Estimated by a model fitted to DFT

| crystal | symmetry | case | functional | result |
|---|---|---|---|---|
| GaAs | - | substitutional fluorine impurity at the arsenic site paired with the gallium vacancy (FAs–VGa) | ML-estimated HSE06 | binding energy E_b (F_As^{••} + V_Ga′′ -> (F_As–V_Ga)^{×}, positive if bound) 2.52 eV |
| rutile TiO2 | P42/mnm | Ca on Ti's site next to interstitial Be | estimated HSE06 | binding energy E_b (Ca_Ti^{×} + Be_i^{••} -> (Ca_Ti–Be_i)^{••}, positive if bound) 0.23 eV |
| 3C-SiC | - | substitutional boron impurity at the carbon site paired with a substitutional zinc impurity at the silicon site (BC–ZnSi) | ML-HSE06 | binding energy E_b (Fermi energy at the valence band edge, positive if bound) 1.64 eV |
| α-Al2O3 | R-3c | substitutional barium impurity at the aluminum site paired with the aluminum vacancy (BaAl–VAl) | estimated HSE06 | binding energy E_b (Fermi energy at the conduction band edge, positive if bound) -0.3 eV |
| GaN | - | substitutional lithium impurity at the gallium site paired with a substitutional yttrium impurity at the gallium site (LiGa–YGa) | ML-HSE06 | binding energy E_b (Li_Ga^{×} + Y_Ga^{×} -> (Li_Ga–Y_Ga)^{×}, positive if bound) 0.35 eV |
| AlN | - | substitutional hafnium impurity at the aluminum site paired with a vanadium interstitial | ML-estimated HSE06 | binding energy E_b (Hf_Al^{×} + vanadium_i′ -> (Hf_Al–vanadium_i)′, positive if bound) 1.69 eV |
| CuAu-I ordered InGaAs2 | P-4m2 | Ca on Ga's site next to O on As's site, an ordered alloy | ML-predicted HSE06 | binding energy E_b (Ca_Ga′ + O_As^{•} -> (Ca_Ga–O_As)^{×}, positive if bound) 1.38 eV |
| Si | - | substitutional platinum paired with interstitial silicon (Pt_Si–Si_i) | ML-estimated HSE06 | binding energy E_b (Pt_Si′ + Si_i^{×} -> (Pt_Si–Si_i)′, positive if bound) 2.42 eV |
| BN | F-43m | substitutional fluorine impurity at the nitrogen site paired with a substitutional fluorine impurity at the nitrogen site (FN–FN) | ML-estimated HSE06 | binding energy E_b (F_N^{×} + F_N^{•} -> (F_N–F_N)^{•}, positive if bound) 1.52 eV |
| β-Si3N4 | - | substitutional manganese impurity at the silicon site paired with the silicon vacancy (MnSi–VSi) | surrogate HSE06 | binding energy E_b (Mn_Si′′ + V_Si′′′′ -> (Mn_Si–V_Si)′′′′′′, positive if bound) -2.31 eV |
| monoclinic Ga2O3 | - | substitutional aluminum impurity at the gallium site paired with a substitutional iron impurity at the gallium site (AlGa–FeGa) | ML-HSE06 | binding energy E_b (Fermi energy at the conduction band edge, positive if bound) 0.01 eV |
| MgO | - | substitutional fluorine impurity at the oxygen site paired with a potassium interstitial (F_O–K_i) | ML-HSE06 | binding energy E_b (neutral pair from neutral constituents, positive if bound) 0.3 eV |
| monoclinic HfO2 | P21/c | La on Hf's site next to interstitial F | surrogate HSE06 | binding energy E_b (La_Hf^{×} + F_i^{×} -> (La_Hf–F_i)^{×}, positive if bound) 1.79 eV |
| quartz-type GeO2 | - | substitutional iodine impurity at the oxygen site paired with a substitutional sulfur impurity at the oxygen site (IO–SO) | ML-estimated HSE06 | binding energy E_b (I_O^{•} + S_O^{••} -> (I_O–S_O)^{•••}, positive if bound) -0.32 eV |
| cuprite Cu2O | - | substitutional beryllium impurity at the copper site paired with a substitutional hafnium impurity at the copper site (BeCu–HfCu) | estimated HSE06 | binding energy E_b (neutral pair from neutral constituents, positive if bound) -1.06 eV |
| CaF2 | Fm-3m | substitutional carbon impurity at the fluorine site paired with a nickel interstitial (C_F–Ni_i) | ML-estimated HSE06 | binding energy E_b (C_F^{×} + Ni_i^{•} -> (C_F–Ni_i)^{•}, positive if bound) 2.2 eV |
| HfZrO4 | Pc | substitutional aluminum impurity at the zirconium site paired with a substitutional scandium impurity at the zirconium site (AlZr–ScZr), an ordered alloy | estimated HSE06 | binding energy E_b (Al_Zr^{×} + Sc_Zr^{×} -> (Al_Zr–Sc_Zr)^{×}, positive if bound) 1.18 eV |
| A-La2O3 | - | substitutional magnesium impurity at the lanthanum site paired with a vanadium interstitial | estimated HSE06 | binding energy E_b (Fermi energy at mid-gap, positive if bound) 1.39 eV |
| rhombohedral LaAlO3 | R-3c | Sc on Al's site next to interstitial vanadium (V, which isn't a vacancy) | surrogate HSE06 | binding energy E_b (Sc_Al^{×} + vanadium_i^{••••} -> (Sc_Al–vanadium_i)^{••••}, positive if bound) 0.21 eV |
| Ge | - | substitutional fluorine paired with substitutional indium (FGe–InGe) | ML-HSE06 | binding energy E_b (Fermi energy at the valence band edge, positive if bound) 1.85 eV |
| InP | - | substitutional carbon impurity at the phosphorus site paired with a substitutional rhenium impurity at the indium site (CP–ReIn) | ML-estimated HSE06 | binding energy E_b (neutral pair from neutral constituents, positive if bound) 1.5 eV |
| sinoite (Si2N2O) | - | substitutional boron impurity at the silicon site paired with a sodium interstitial (B_Si–Na_i) | ML-HSE06 | binding energy E_b (B_Si′ + Na_i′ -> (B_Si–Na_i)′′, positive if bound) -0.18 eV |
| molybdenite (MoS2) | P63/mmc | substitutional calcium impurity at the molybdenum site paired with a substitutional magnesium impurity at the molybdenum site (CaMo–MgMo) | estimated HSE06 | binding energy E_b (Ca_Mo^{×} + Mg_Mo^{×} -> (Ca_Mo–Mg_Mo)^{×}, positive if bound) 1.64 eV |
| ZnO | - | substitutional germanium impurity at the zinc site paired with a vanadium interstitial | ML-HSE06 | binding energy E_b (neutral pair from neutral constituents, positive if bound) 0.79 eV |
| CdTe | - | substitutional carbon impurity at the tellurium site paired with the cadmium vacancy (CTe–VCd) | estimated HSE06 | binding energy E_b (Fermi energy at the valence band edge, positive if bound) 1.23 eV |
| GaP | - | substitutional beryllium impurity at the gallium site paired with a substitutional lanthanum impurity at the gallium site (BeGa–LaGa) | estimated HSE06 | binding energy E_b (Be_Ga′ + La_Ga^{×} -> (Be_Ga–La_Ga)′, positive if bound) 0.25 eV |
| 2H-WS2 | P63/mmc | Ga on W's site next to interstitial Cl | ML-estimated HSE06 | binding energy E_b (Fermi energy at mid-gap, positive if bound) 1.65 eV |
| zircon (ZrSiO4) | - | substitutional boron impurity at the silicon site paired with the oxygen vacancy (BSi–VO) | surrogate HSE06 | binding energy E_b (Fermi energy at the valence band edge, positive if bound) 1.33 eV |
| C-type Y2O3 | - | substitutional calcium impurity at the yttrium site paired with a substitutional sulfur impurity at the oxygen site (CaY–SO) | ML-estimated HSE06 | binding energy E_b (Ca_Y′ + S_O^{••} -> (Ca_Y–S_O)^{•}, positive if bound) 1.11 eV |
| InGaZnO4 | P2/m | substitutional phosphorus impurity at the indium site paired with a sodium interstitial (P_In–Na_i), an ordered alloy | ML-estimated HSE06 | binding energy E_b (Fermi energy at mid-gap, positive if bound) -0.31 eV |
| m-ZrO2 | - | substitutional molybdenum impurity at the zirconium site paired with a copper interstitial (Mo_Zr–Cu_i) | ML-predicted HSE06 | binding energy E_b (Mo_Zr^{•} + Cu_i^{•} -> (Mo_Zr–Cu_i)^{••}, positive if bound) 0.15 eV |
| α-quartz SiO2 | P3221 | Zr on Si's site next to interstitial Fe | ML-estimated HSE06 | binding energy E_b (Fermi energy at mid-gap, positive if bound) 0.26 eV |